Estimates for ideal, clean interfaces

| crystal | functional | remark | work of separation [J/m²] |
|---|---|---|---|
| film of scheelite-type ZrGeO4(112) on orthorhombic Ag3PS4(100) | ML-r2SCAN+rVV10 | - | 0.8 |
| film of orthorhombic Rh2S3(100) on cubic BaF2(110) | ML-r2SCAN+rVV10 | - | 0.5 |
| film of bcc Na(100) on α-Pt2Si(112) | ML-r2SCAN+rVV10 | - | 2 |
| Fm-3m TaN(100) on P42/ncm AuBr(001) | ML-r2SCAN+rVV10 | this method failed a lab check: work of separation | 0.6 |
| film of orthorhombic perovskite SrRuO3(100) on orthorhombic Sr2Nb2O7(010) | ML-r2SCAN+rVV10 | this method failed a lab check: work of separation | 1.9 |
| film of orthorhombic CoGe2(201) on tetragonal NiF2(100) | ML-r2SCAN+rVV10 | this method failed a lab check: work of separation | 0.5 |
| film of bcc Li(111) on hexagonal LaGa2(0001) | ML-r2SCAN+rVV10 | - | 2.2 |
| film of cubic CoAl(100) on hexagonal Ti2InN(0001) | ML-r2SCAN+rVV10 | - | 5.7 |
| Pt(111)–Nb2C(0001) interface | ML-r2SCAN+rVV10 | this method has passed no lab check, and failed one on pairs that react | 6 |
| film of tetragonal Sr2Nb5O9(001) on AuCu3-type TmIn3(100) | ML-r2SCAN+rVV10 | - | 1.3 |
| film of α-Ti3AlC2(0001) on tetragonal TiAl3(101) | ML-r2SCAN+rVV10 | - | 3.6 |
| Pt3Sn(111) on Mo-ended MoB2(0001) (rhombohedral MoB2 structure) | ML-r2SCAN+rVV10 | this method has passed no lab check, and failed one on pairs that react | 4.2 |
| film of cubic TiRu(111) on hexagonal VP(10-10) | ML-r2SCAN+rVV10 | - | 3.9 |
| Bi(0001) on TiB(210) (FeB structure) | ML-r2SCAN+rVV10 | this method has passed no lab check, and failed one on pairs that react | 1.3 |
| P63/mmc RhTe(10-10) on Pm-3m HoRh(110) | ML-r2SCAN+rVV10 | - | 2.2 |
| film of fluorite-type DyH2(110) on cubic Yb(110) | ML-r2SCAN+rVV10 | - | 1.7 |